Machine-learning estimates, not calculations

orthorhombic BaTiO3(010) covered by In(001)
functional: surrogate r2SCAN+rVV10
remark: this method failed a lab check: work of separation
work of separation: 0.6 J/m²

Bi2SiO5(100) covered by NbIr3(100)
functional: surrogate r2SCAN+rVV10
remark: this method failed a lab check: work of separation
work of separation: 3.4 J/m²

Mg3Nb6O11(10-10) covered by NbGa3(101)
functional: surrogate r2SCAN+rVV10
remark: this method failed a lab check: work of separation
work of separation: 1.9 J/m²

B4C(010) covered by Zr3AlN(001)
functional: surrogate r2SCAN+rVV10
remark: this method failed a lab check: work of separation
work of separation: 4.2 J/m²